Machine-learning estimates, not calculations

* zinc-blende InP [F-43m], Li on In's site next to O on P's site: ML-HSE (remark: shallow levels aren't counted) transition level below conduction band (0/-1) 1.22 eV